# Predictions of a model fitted to DFT (not calculations)

Y2Ga2Si (I4/mmm); ML-r2SCAN, quasi-harmonic to first order; α_V/3 at 300 K (r2SCAN) 12.5 10⁻⁶/K
Pd2In (Fm-3m); ML-r2SCAN; orientation-averaged linear expansion coefficient α(300 K) 13.7 10⁻⁶/K
HfTi₈Tl₃As₆N₄ (R-3m); ML-r2SCAN; orientation-averaged linear expansion coefficient α(300 K) 12.3 10⁻⁶/K
Pt₃Cu₁₂Au (P4/mmm); ML-r2SCAN, quasi-harmonic to first order; α_V/3 at 300 K (r2SCAN) 13.2 10⁻⁶/K
Na₂MnGeO₄ (Pc); ML-r2SCAN; orientation-averaged linear expansion coefficient α(300 K) 10.6 10⁻⁶/K
RuGe (Pm-3m); ML-r2SCAN; orientation-averaged linear expansion coefficient α(300 K) 11.0 10⁻⁶/K
Cr₃S₄ (R-3); ML-r2SCAN; orientation-averaged linear expansion coefficient α(300 K) 11.6 10⁻⁶/K
ordered GeTe₀.₂₅S₀.₇₅ (R3m); ML-r2SCAN+rVV10; orientation-averaged linear expansion coefficient α(300 K) 12.9 10⁻⁶/K
Nd₃GaO₆ (Cmc2₁); ML-r2SCAN; orientation-averaged linear expansion coefficient α(300 K) 8.6 10⁻⁶/K
Ti₄Ni₂Pt₃ (C2/m); ML-r2SCAN, quasi-harmonic to first order; α_V/3 at 300 K (r2SCAN) 9.9 10⁻⁶/K
Cs₂Te (Fm-3m); ML-r2SCAN+rVV10, quasi-harmonic to first order; α_V/3 at 300 K (r2SCAN) 23.8 10⁻⁶/K
Zn₃SiGe₂P₆ (C2); ML-r2SCAN; orientation-averaged linear expansion coefficient α(300 K) 5.9 10⁻⁶/K
ordered Hf₀.₅Ti₀.₅As (P4/mmm); ML-r2SCAN; orientation-averaged linear expansion coefficient α(300 K) 10.2 10⁻⁶/K
MgSiO₃ (C2/c); ML-r2SCAN, quasi-harmonic to first order; α_V/3 at 300 K (r2SCAN) 9.3 10⁻⁶/K
Ba₂Pt₆ZnP (C2/m); ML-r2SCAN, quasi-harmonic to first order; α_V/3 at 300 K (r2SCAN) 10.4 10⁻⁶/K
Ba₃Rh(CN)₃ (P6₃/m); ML-r2SCAN; orientation-averaged linear expansion coefficient α(300 K) 10.9 10⁻⁶/K